Within ML-r2SCAN, the (101̄0) facet of Rh₃Nb in P6₃/mmc is found to have a work function of 4.70 eV. The (110) facet of BiPbTl in Imm2 was studied in ML-RPBE, where its work function equals 3.58 eV.